All results below come from a machine-learned surrogate that estimates what the named method would give; none is a calculation or measurement. Some random noise has been added.

The estimated HSE06 data give the binding energy for a pair of adjacent defects in Ge comprising a single Fe atom replacing Ge and interstitial Cr (remark: all defects neutral) as 2.3 eV.
The table lists the estimated HSE06 binding energy (separated minus paired, all defects neutral) for the nearest-neighbour pair of Ni at an interstitial site and the Na interstitial in SiGe, ordered as zinc blende (the real alloy is random) as about 1.1 eV.
Turning to the Nb interstitial bound to a dopant-vacancy complex of composition CV in Ge, the estimated HSE06 trapping energy (energy released when the neutral cluster binds one more neutral interstitial) amounts to 4.5 eV.
For a system consisting of the defect in Si made by adding Zr at an interstitial site to the S3V cluster, the estimated HSE06 neutral-interstitial binding energy is about 2.4 eV.
For Al occupying one Si site and substitutional Sc on the Ge site on neighbouring sites in SiGe, ordered as zinc blende (the real alloy is random), estimated HSE06 gives the defect-pair binding energy (all species neutral, positive for attraction) as about 0.5 eV.
Estimated HSE06 binding energy (neutral pair relative to its separate neutral parts, positive if bound) for silicon with the Mo_i defect sitting right next to a single Fe atom replacing Si: 2.4 eV.
For the neutral-pair binding energy (positive when the pair is more stable than its separate neutral parts) for the 1NN complex of substitutional Au on the Ge site with one Sc atom in place of a host Si atom in SiGe, ordered as zinc blende (the real alloy is random), the estimated HSE06 value is 1.2 eV.
We consider SiGe, ordered as zinc blende (the real alloy is random) containing Pt at an interstitial site and a single Ni interstitial as nearest neighbours, for which the estimated HSE06 neutral-pair binding energy (positive when the pair is more stable than its separate neutral parts) is 0.6 eV.
Modelling the Cd_Ge substitutional defect and B at a site normally held by Si on neighbouring sites in SiGe with estimated HSE06, one finds that the pair binding energy (neutral charge states, negative if unbound) is 0.6 eV.
Estimated HSE06 | a single SiNV defect in Ge (remark: all defects neutral) | total binding energy | about 1.5 eV
Applied to the defect in Ge (Fd-3m) made by adding interstitial S to a monovacancy with four N substituted in its first shell, estimated HSE06 gives the trapping energy (energy released when the neutral cluster binds one more neutral interstitial) as 2.01 eV.
The defect-pair binding energy that estimated HSE06 assigns to SiGe (F-43m) containing an extra Al atom between lattice sites and S on the Si sublattice as nearest neighbours (remark: all defects neutral) is 2.29 eV.
Estimated HSE06 | a single Bi4V defect in Si with an extra Mo atom between lattice sites attached | trap binding energy (last interstitial only, all species neutral, positive if trapped) | 0.5 eV
Estimated HSE06 neutral binding energy (referenced to the two isolated neutral defects, positive if pairing is favoured) for germanium with interstitial Au sitting right next to Mg at a site normally held by Ge: 2.4 eV.
